Estimated by a model fitted to DFT

ML-predicted r2SCAN+rVV10 gives P4/nmm ZrSiS(001) on P4/mmm TiAl(001) a work of separation of 2.88 J/m². ML-predicted r2SCAN+rVV10 predicts that tetragonal BiOI(001) on cubic InP(110) has a work of separation of 0.27 J/m². ML-predicted r2SCAN+rVV10 gives Ibam V6Si5(110) on R-3m RbNdSe2(10-14) (remark: this method failed a lab check: work of separation) a work of separation of 1.03 J/m². ML-predicted r2SCAN+rVV10 gives cubic SnTe(111) on orthorhombic MgB4(100) a work of separation of 0.68 J/m². ML-predicted r2SCAN+rVV10 predicts that tetragonal Ti5Se4(110) on cubic Ge(111) (remark: this method failed a lab check: work of separation) has a work of separation of 1.07 J/m². ML-predicted r2SCAN+rVV10 gives fcc Al(110) on cubic NaCl(100) (remark: this method failed a lab check: work of separation) a work of separation of 0.25 J/m². ML-predicted r2SCAN+rVV10 predicts that I4/mmm K2MgH4(001) on F-43m AlSb(100) has a work of separation of 0.58 J/m². ML-predicted r2SCAN+rVV10 gives the Al(111)–CrB-structured VB(111) interface (remark: this method has passed no lab check, and failed one on pairs that react) a work of separation of 3.54 J/m². ML-predicted r2SCAN+rVV10 gives tetragonal TiAlN2(110) [rock salt (100)] on cubic ZnFe2O4(100) (remark: this method failed a lab check: work of separation) a work of separation of 2.97 J/m². ML-predicted r2SCAN+rVV10 gives hexagonal TaB2(10-12) on tetragonal CdZnTe2(100) [zincblende (110)] (remark: this method failed a lab check: work of separation) a work of separation of 1.89 J/m². ML-predicted r2SCAN+rVV10 predicts that tetragonal Hf3Ge(100) on cubic GaAs(100) (remark: this method failed a lab check: work of separation) has a work of separation of 3.1 J/m². ML-predicted r2SCAN+rVV10 predicts that orthorhombic InSbS3(001) on hexagonal AlN(10-10) has a work of separation of 0.99 J/m². ML-predicted r2SCAN+rVV10 predicts that cubic RbCl(100) on orthorhombic antiperovskite Sr3SiO(010) has a work of separation of 0.43 J/m². ML-predicted r2SCAN+rVV10 gives cubic FeNi3(111) on tetragonal CdZnTe2(100) [zincblende (110)] (remark: this method failed a lab check: work of separation) a work of separation of 1.61 J/m². ML-predicted r2SCAN+rVV10 predicts that the Mg(0001)–rock salt-structured ScN(001) interface (remark: this method failed its lab check) has a work of separation of 0.97 J/m². ML-predicted r2SCAN+rVV10 predicts that α-MoGe2(101) on tetragonal Nb5Ge3(211) has a work of separation of 3.31 J/m².